Estimates for ideal, clean interfaces

Zr$_{5}$Ge$_{3}$(10-10)/AuZn(110) junction by estimated r²SCAN+rVV10 -> work of separation 3.5 J/m²
VRh$_{3}$(111)/Be(0001) junction by estimated r²SCAN+rVV10 -> work of separation 4.6 J/m²